# Properties predicted by machine learning for real and hypothetical materials (not simulated directly)

Compound  Space group  Case  Theory  Remark  Result
Sr5Ge2P6  P2_1/c  (101) face, from the bulk band edges  ML-HSE06  -  E_vac − E_VBM 3.38 eV
a-Al0.6Ta0.4O1.9 on In2AsP  -  -  ML-r²SCAN with hybrid band edges  a learned potential made the glass; this method failed a lab check  conduction band offset Ec(insulator) − Ec(semiconductor) 2.86 eV